| crystal | symmetry | system | functional | remark | result |
|---|---|---|---|---|---|
| GeTiPuO$_{6}$ | P$\bar{3}$1c, #163 | - | ML-r2SCAN | - | mean electron mass 7.9 electron masses |
| CaCrF5 | P212121 | - | ML-HSE06 | - | electronic permittivity 2.16 |
| YBaPS$_{3}$ | Cmcm, #63 | Y on the P site | ML-HSE06 | further charges may be stable | transition level above valence band (+1/0) 0.54 eV |
| W$_{3}$Mg$_{2}$Cs$_{2}$O$_{12}$ | P2$_{1}$3, #198 | - | ML-r2SCAN | - | bulk modulus 44.4 GPa |
| SrLi$_{2}$S$_{2}$ | Pnma, #62 | - | ML-r2SCAN | - | hole mass 1.07 m_e |
| Ta2B on Si(001), with segregated C | - | - | ML-r2SCAN | - | interface energy 1.21 J/m² |
| InAs0.8125Sb0.1875/In0.8125Ga0.1875P on InP(001) | - | - | ML-HSE06 with spin–orbit coupling | this method failed a lab check | hole barrier from the first layer into the second 0.78 eV |
| 1L SnS$_{2}$ supported on ZrN (100) | - | - | ML-r2SCAN+rVV10 with HSE06 band edges | this method failed a lab check | electron barrier 0.18 eV |
| Ti$_{3}$Zr$_{2}$Hf$_{6}$LiN$_{5}$ | I4/mmm, #139 | - | ML-r2SCAN | - | shear modulus 94 GPa |
| CsSnGeFeP$_{3}$ | C2/m, #12 | - | ML-HSE06 | - | predicted band gap 0.94 eV |
| amorphous In$_{0.8}$Ga$_{0.2}$O$_{1.5}$/4H-SiC | - | - | ML-r2SCAN with hybrid band edges | a learned potential made the glass; this method failed a lab check | electron barrier -1.85 eV |
| InAs$_{0.625}$P$_{0.1875}$Sb$_{0.1875}$/Hg$_{0.3125}$Zn$_{0.4375}$Cd$_{0.125}$Mg$_{0.125}$Te heterojunction on a (110) GaSb substrate | - | - | ML-HSE06 with spin–orbit coupling | this method failed a lab check | hole barrier from the first layer into the second -0.02 eV |